Surrogate-model predictions

We ran surrogate r2SCAN+rVV10 on tetragonal WSi₂(001) on top of monoclinic Sc₂Si₂O₇(110) (remark: this method failed a lab check: work of separation) and found that its work of separation is 1.3 J/m². When P63/mmc Zr(10-10) on Immm Rb2PtS2(011) is calculated with surrogate r2SCAN+rVV10 (remark: this method failed a lab check: work of separation), the work of separation is 1.3 J/m².